Surrogate-model predictions

wurtzite GaN (space group P63mc), 1NN complex of the K_Ga substitutional defect with a single Cu interstitial; ML-estimated HSE06; complex binding energy for total charge 0 1.77 eV